Values estimated by a neural network for possibly hypothetical materials (not calculations).

Mo3Te7 (space group C2) by ML-r2SCAN+rVV10 -> density 7.12 g/cm³
SrLaZnNbO<sub>6</sub> (space group P1) by ML-DFT (r2SCAN) -> highest polar longitudinal frequency 743 cm-1
Hf<sub>7</sub>Sn<sub>8</sub>GeO<sub>32</sub> (space group Fmmm) by ML-DFT (r2SCAN) -> highest polar longitudinal frequency 788 cm-1
RuAsS (space group P21/c), (001) surface by ML-DFT (r2SCAN) -> predicted gap at face 0.01 eV
YMgZnB<sub>9</sub>Pd<sub>3</sub>Ru<sub>3</sub> (space group R3m) by ML-DFT (r2SCAN) -> log moment slope with log volume 2.66
CdHI (space group P21/c) by ML-r2SCAN+SOC -> valence spin splitting coefficient α 0.0000 eV Å
Ti<sub>8</sub>Mn<sub>26</sub>As<sub>3</sub>C<sub>6</sub> (space group P6<sub>3</sub>mc) by ML-DFT (r2SCAN) -> largest atomic moment 3.11 μB
C40H28N2ScO6 (space group P-1) by ML-hybrid DFT (HSE06) -> predicted least direct gap 2.17 eV